Estimated by a model fitted to DFT

TiN(001) on a Ti-terminated Mn5Si3-structured Ti5Si3(0001) substrate was studied in ML-estimated r²SCAN+rVV10 (remark: this method has passed no lab check, and failed one on pairs that react), where its interfacial work of separation equals 2.2 J/m².
orthorhombic ScAlN2(010) [wurtzite (10-10)] grown on rhombohedral AlF3(0001) was studied in ML-estimated r²SCAN+rVV10, where its interfacial work of separation equals 1.9 J/m².
hexagonal Pd2Ge(10-10) grown on monoclinic MoO2(010) was studied in ML-estimated r²SCAN+rVV10, where its interfacial work of separation equals 1 J/m².
Within ML-estimated r²SCAN+rVV10, cubic CuI(111)A grown on cubic Li2Se(111) is found to have an interfacial work of separation of 0.5 J/m².
P4/mmm FePt(101) on R-3m RbNdS2(10-14) was studied in ML-estimated r²SCAN+rVV10 (remark: this method failed a lab check: work of separation), where its interfacial work of separation equals 1.1 J/m².
Within ML-estimated r²SCAN+rVV10, Fm-3m CoSi2(111) on Fm-3m PbSe(111) (remark: this method failed a lab check: work of separation) is found to have an interfacial work of separation of 0.8 J/m².
Within ML-estimated r²SCAN+rVV10, tetragonal Pt2Si(112) grown on orthorhombic Cu3Sn(001) is found to have an interfacial work of separation of 2.2 J/m².
P63/mmc Lu(10-11) on Pmc21 AlInN2(010) [wurtzite (10-10)] was studied in ML-estimated r²SCAN+rVV10 (remark: this method failed a lab check: work of separation), where its interfacial work of separation equals 3.2 J/m².
I-43d Cu15Si4(110) on Pm-3n V3Sb(110) was studied in ML-estimated r²SCAN+rVV10, where its interfacial work of separation equals 4.6 J/m².
Within ML-estimated r²SCAN+rVV10, cubic HoHg(110) grown on orthorhombic Pd7Se4(100) is found to have an interfacial work of separation of 3 J/m².
R-3m YOF(0001) on P3121 Te(10-10) was studied in ML-estimated r²SCAN+rVV10, where its interfacial work of separation equals 0.2 J/m².
orthorhombic Ni2Ge(101) grown on orthorhombic BiTi8O7(010) was studied in ML-estimated r²SCAN+rVV10, where its interfacial work of separation equals 2.4 J/m².